Formula & Space group & Theory & Remark & Result \\
\hline
YO0.53N0.65 glass & - & ML-r2SCAN+rVV10 & a learned potential made the glass & Young's modulus 101 GPa \\
TaNi2/ZnO(10-10) stack & - & ML-r2SCAN with HSE06 band edges & this method failed a lab check & electron barrier -0.2 eV \\
Na6Ac3LaY2Te12 & Pna21 & ML-GW (G₀W₀@r2SCAN) & - & predicted band gap 2.8 eV \\
BaAg2Au4Ga & R-3m, No. 166 & ML-r²SCAN & - & plasma frequency 4.7 eV \\
Ca0.5Pb0.5TiO3/KTa0.25Nb0.75O3 on BaTiO3(001) & - & an ML model of a dielectric-dependent hybrid + SOC & this method failed a lab check & hole barrier from the first layer into the second 1.2 eV \\
Mg5Bi20As8P12S5 & P-1, No. 2 & ML-r²SCAN & - & electronic permittivity by r2SCAN 19 \\
V2B3 on ZnTe(110) & - & ML-r²SCAN & - & interface energy 2.0 J/m² \\
MoRh2Pt4 & C2/m, No. 12 & ML-r²SCAN & - & plasma frequency 4.2 eV \\
GdBiSe3 & R3m & ML-r2SCAN+rVV10 & - & hole mass 0.7 m_e \\
Zn2Sc2O5 & R3m, No. 160 & ML-DD-r2SCANH with spin-orbit coupling & - & predicted band gap 5.2 eV \\
junction between PbHf0.75Ti0.25O3 and LaLuO3 (substrate: KTaO3(001)) & - & an ML model of a dielectric-dependent hybrid + SOC & this method failed a lab check & hole barrier from the first layer into the second 0.3 eV \\
Y5Sc4Mg & P4/mmm & ML-r²SCAN & - & shear modulus 27 GPa \\